Crystal, Symmetry, Method, Reflectivity for light of wavelength 633 nm [%]
monoclinic Zr12Mn8Pd3Rh, P2/c, ML-DFT-r2SCAN, 56.6
Zr6MoIn, R-3, ML-DFT-r2SCAN, 59.3
hexagonal PrCaPt, P-62m, ML-DFT-r2SCAN, 59.0
Mg2Ag4Al3, Cmce, ML-DFT-r2SCAN, 69.0
Y3Ga2Ge4, C2/m, ML-DFT-r2SCAN, 55.9
orthorhombic Sr3Ag2Zn2, Cmmm, ML-DFT-r2SCAN, 67.9
Ti7GaPN6, Cmcm, ML-DFT-r2SCAN, 64.9
Au2HfAl, P-6m2, ML-DFT-r2SCAN, 51.1